Machine-learning estimates, not calculations

| Crystal | System | Method | Pair binding energy (energy released on pairing) for (Cl$_\text{P}$–Ga$_\text{P}$)$^{3+}$ formed from Cl$_\text{P}^{2+}$ + Ga$_\text{P}^{+}$ [eV] |
|---|---|---|---|
| zinc-blende indium phosphide | Ga$_\text{P}$–Cl$_\text{P}$ pair | ML-estimated hybrid DFT (HSE06) | -0.18 |